| Crystal | Space group | System | Theory | Remark | Result |
|---|---|---|---|---|---|
| MgRhZn2 | P4/mmm | - | ML-r2SCAN | - | bulk modulus B 116 GPa |
| InSe(0001) [P6₃/mmc] with a cubic Na₂O(110) overlayer | - | - | ML-r2SCAN+rVV10 | this method failed a lab check | interface separation energy 0.3 J/m² |
| Sr₄Ca₂ZnIr | Cmm2, #35 | - | ML-r2SCAN | - | ρ(300 K) 34 μΩ-cm |
| CuSeO₄ | Cmcm, #63 | - | ML-HSE06 | - | ΔHf -0.6 eV atom⁻¹ |
| Hf₈Cd₂Al₂H₅ | P3m1, #156 | - | ML-r2SCAN | - | ΔHf -0.4 eV atom⁻¹ |
| Li₄MgN₂ | Immm, #71 | - | ML-r2SCAN | - | ε_elec from r2SCAN 4.5 |
| a-LuLaO₃/MoS₂ monolayer interface | - | - | ML-r2SCAN with hybrid band edges | a learned potential made the glass; this method failed a lab check | conduction band discontinuity (LuLaO₃ minus MoS₂) 3.6 eV |
| CsRbErBiO4 | P1 | Rb on Er's site, in the growth that favours it most | ML-r2SCAN with HSE06 band edges | further charges may be stable | formation energy with the Fermi level at midgap 0.8 eV |
| CaLa₂Te₄ | I-42d, #122 | point defect V_Te | ML-DD-RSH-CAM | further charges may be stable | (0/-) thermodynamic transition level above the valence band edge 1.9 eV |
| CaCoTiO₄ | P4₁22, #91 | - | ML-r2SCAN+U | - | estimated band gap 2.8 eV |
| Ta3ZrMn4Co8Sb8 | Pmm2 | - | ML-r2SCAN | - | shear modulus 70 GPa |
| AlSb/Al₀.₇₅Ga₀.₂₅As₀.₆₈₇₅P₀.₃₁₂₅ heterojunction, (001) orientation, at the in-plane lattice constant of GaAs | - | - | ML-HSE06 + spin-orbit coupling | this method failed a lab check | conduction band step from AlSb to Al₀.₇₅Ga₀.₂₅As₀.₆₈₇₅P₀.₃₁₂₅ 0.2 eV |
| Pd₅Ag₂Ge₃ | Cmcm, #63 | - | ML-r2SCAN | - | ΔHf -0.3 eV atom⁻¹ |
| Pd₅In₃/Ga₂AsSb(001) interface | - | - | ML-r2SCAN | - | areal energy density of the interface 0.6 J/m² |
| BaZnTe₂S₇ | Ama2, #40 | point defect V_S[0], S-rich limit | ML-r2SCAN | - | ΔEf 0.3 eV |
| WSSe monolayer (Se side down) on a Rh(100) electrode | - | - | ML-r2SCAN+rVV10 | - | unrelaxed interfacial cleavage energy 1.4 J/m² |